# Properties predicted by machine learning for known or invented materials

When a film of SrF2(110) on BeO2H2(001) is calculated with ML-r2SCAN+rVV10 (remark: this method failed a lab check), the work of separation is 0.68 J/m².
When a film of Mo3Si(110) on cubic ZrO2(110) is calculated with ML-r2SCAN+rVV10 (remark: this method failed a lab check), the work of separation is 2.52 J/m².
When a film of SiS2(100) on tetragonal GeO2(101) is calculated with ML-r2SCAN+rVV10 (remark: this method failed a lab check), the work of separation is 0.26 J/m².
When P63/mmc Os(10-11) on R3m InGaZnO4(11-20) is calculated with ML-r2SCAN+rVV10 (remark: this method failed a lab check), the work of separation is 2.06 J/m².